crystal; space group; case; method; remark; result
Ba₃PtO₆; #129; -; ML-r2SCAN; -; estimated band gap 0.00 eV
a-Ni₂₇P₇₃; -; -; ML-r2SCAN+rVV10; a learned potential made the glass; E-modulus 81 GPa
orthorhombic SrBi₂Ta₂O₉(100)/cubic KH(100) interface; -; -; ML-r2SCAN+rVV10; this method failed a lab check; W_sep 0.92 J/m^2
Np2Cu3O2(SrO3)2(SeO3)2; Cmc21; -; ML-r2SCAN+rVV10; -; hole effective mass m_h* 11.2 m0
SrMg₂O₃; #71; -; ML-r2SCAN; -; G-modulus 76 GPa
LaScB12; P4/mmm; B migration by the vacancy mechanism, path: the easiest; ML-r2SCAN on a learned potential's paths; -; migration energy barrier 0.85 eV
Ni2Mn2Ge5N9; I4/mmm; (114) surface; ML-r2SCAN+rVV10; -; WF 4.75 eV
Zn2CoBr6; Ibam; -; ML-r2SCAN+U+rVV10; -; formation enthalpy -0.86 eV per atom
TaMn₂GaCo; #227; -; ML-r2SCAN; -; incompressibility 147 GPa
amorphous Si56Ni44 oxide; -; -; ML-r2SCAN with HSE06's shift; "a learned potential made the glass; this method failed a lab check"; estimated band gap energy by the Tauc method 4.97 eV
a-(In₂O₃)₀.₃₆(Na₂O)₀.₃₃(Ga₂O₃)₀.₃₁; -; -; ML-r2SCAN+rVV10; a learned potential made the glass; formation energy relative to the pure elements -1.89 eV per atom
(001)-oriented ZnGaGeN₃ surface; #9; -; ML-r2SCAN+rVV10; -; E_vac − E_VBM 5.96 eV
SrCaZr₂O₆; #2; O vacancy; ML-HSE06; further charges may be stable; trap level E_t − E_v (0/+) 4.44 eV
(150)-oriented Ac₄GaN₅ surface; #36; -; ML-r2SCAN+U; -; E_vac − E_VBM 2.56 eV
Mo₃NiRh₂GaAl₂; #38; -; ML-r2SCAN; -; plasma energy 2.50 eV
PdSn₃/Ge(100) stack; -; -; ML-r2SCAN; -; interface energy E_int 0.62 J/m^2